At the ML-r2SCAN level, Hf4SiAs (P4/mcc) shows a B0 of 149 GPa.

According to ML-r2SCAN, Na7Li14Mn2P8O33 (C2/c) has a B0 of 71 GPa.

At the ML-r2SCAN level, InRh5Ti4 (P4/mmm) shows a B0 of 189 GPa.

According to ML-r2SCAN, SnHfO4 (P21) has a B0 of 201 GPa.

At the ML-r2SCAN+rVV10 level, CoIn15Se16S8 (P1) shows a B0 of 18.6 GPa.

At the ML-r2SCAN level, MnRu5Ir6 (Cmmm) shows a B0 of 326 GPa.

At the ML-r2SCAN level, CoFeP2 (P4/nmm) shows a B0 of 209 GPa.

At the ML-r2SCAN level, Ga3CuSc2 (P3m1) shows a B0 of 96 GPa.